Estimates for ideal, clean interfaces

surrogate r2SCAN+rVV10 gives the Fd-3m LaPt2(100)/P6_3/mmc Zr(0001) interface an ideal work of separation of 3.57 J/m2. surrogate r2SCAN+rVV10 gives the Pm-3m Sc3InN(110)/Fm-3m ZrN(100) interface an ideal work of separation of 1.77 J/m2. surrogate r2SCAN+rVV10 gives P63/mmc Co(0001) on P4mm BaTiO3(100) (remark: this method failed a lab check: work of separation) an ideal work of separation of 1.66 J/m2. surrogate r2SCAN+rVV10 predicts that the Fm-3m Co(100)/Im-3m Mo(110) interface has an ideal work of separation of 4.89 J/m2. surrogate r2SCAN+rVV10 gives Fm-3m NaCl(100) on Pnma SrSnO3(010) an ideal work of separation of 1.17 J/m2. surrogate r2SCAN+rVV10 gives the I4/mcm Fe2B(101)/Pm-3m YPt3(100) interface an ideal work of separation of 4 J/m2. surrogate r2SCAN+rVV10 gives the Pm-3m SrZrO3(100)/I-4 ZnAl2Te4(100) interface an ideal work of separation of 0.39 J/m2. surrogate r2SCAN+rVV10 gives the Ti5Si3(10−10)–Fe(110) interface (remark: this method has passed no lab check, and failed one on pairs that react) an ideal work of separation of 4.52 J/m2. surrogate r2SCAN+rVV10 predicts that the P4_2/mnm MoO2(100)/Pnma Ni3B(001) interface has an ideal work of separation of 1.66 J/m2. surrogate r2SCAN+rVV10 predicts that the Cmcm ZrGe2(021)/F-43m SiGe(110) interface (remark: this method failed a lab check: work of separation) has an ideal work of separation of 1.88 J/m2. surrogate r2SCAN+rVV10 gives the Fm-3m Pt(111)/P6_3/mmc VP(10-10) interface an ideal work of separation of 3.73 J/m2. surrogate r2SCAN+rVV10 gives the Im-3m Ta(110)/Cmcm NiB(111) interface an ideal work of separation of 5.1 J/m2. surrogate r2SCAN+rVV10 predicts that the Fm-3m Th(110)/R-3m Sr3V2O8(0001) interface (remark: this method failed a lab check: work of separation) has an ideal work of separation of 1.43 J/m2. surrogate r2SCAN+rVV10 gives the I4/mmm WSi2(110)/I4/mmm Pr2O2Te(101) interface (remark: this method failed a lab check: work of separation) an ideal work of separation of 1.05 J/m2. surrogate r2SCAN+rVV10 gives the Fm-3m HfC(100)/Pm-3m FeNi3(100) interface an ideal work of separation of 3.1 J/m2. surrogate r2SCAN+rVV10 predicts that the Fd-3m YNi2(100)/Fd-3m LuIr2(100) interface has an ideal work of separation of 5.22 J/m2. surrogate r2SCAN+rVV10 gives the Fd-3m LuIr2(110)/Pm-3m YAg(110) interface an ideal work of separation of 3.73 J/m2. surrogate r2SCAN+rVV10 gives the I4/mmm TiH2(112)/I-42d CdSnAs2(101) interface (remark: this method failed a lab check: work of separation) an ideal work of separation of 1.05 J/m2. surrogate r2SCAN+rVV10 gives the BaO(001)–Al(111) interface (remark: this method failed a lab check: a work of adhesion's change between two substrates) an ideal work of separation of 1.06 J/m2. surrogate r2SCAN+rVV10 predicts that the Fm-3m Ag(110)/P4/mbm V3B2(201) interface has an ideal work of separation of 2.62 J/m2. surrogate r2SCAN+rVV10 predicts that Pnma CoB(110) on Pm-3m CoGa(110) has an ideal work of separation of 3.97 J/m2. surrogate r2SCAN+rVV10 gives the Cmcm Nb2B3(010)/R-3m GeSb2Te4(0001) interface (remark: this method failed a lab check: work of separation) an ideal work of separation of 2.12 J/m2. surrogate r2SCAN+rVV10 predicts that the Pm-3m FeRh(100)/Pm-3m TiRu(100) interface has an ideal work of separation of 5.48 J/m2. surrogate r2SCAN+rVV10 gives the P-4m2 InGaP2(100) [zincblende (110)]/Fddd Ag2SO4(011) interface an ideal work of separation of 1.28 J/m2. surrogate r2SCAN+rVV10 gives the Pm-3m PaIr3(110)/P6_3/mmc TaS2(0001) interface an ideal work of separation of 2.37 J/m2. surrogate r2SCAN+rVV10 gives Fd-3m YPt2(111) on Fm-3m PbTe(100) (remark: this method failed a lab check: work of separation) an ideal work of separation of 1.75 J/m2. surrogate r2SCAN+rVV10 gives the Fm-3m YH2(110)/F-43m AgI(110) interface (remark: this method failed a lab check: work of separation) an ideal work of separation of 1.18 J/m2. surrogate r2SCAN+rVV10 gives the F-43m BP(110)/R-3m B6As(10-11) interface an ideal work of separation of 3.51 J/m2. surrogate r2SCAN+rVV10 predicts that the P4_2/mnm MoO2(001)/C2/c BiVO4(010) interface (remark: this method failed a lab check: work of separation) has an ideal work of separation of 2.16 J/m2. surrogate r2SCAN+rVV10 gives Cmcm ZrSi(010) on Cmcm ZrSi2(001) an ideal work of separation of 2.53 J/m2. surrogate r2SCAN+rVV10 gives the BiOCl(001)–CoAl(110) interface (remark: this method failed a lab check: a work of adhesion's change between two substrates) an ideal work of separation of 0.44 J/m2. surrogate r2SCAN+rVV10 gives the P6_3/mmc Mg(0001)/Pm-3m TiTc(110) interface an ideal work of separation of 2.6 J/m2.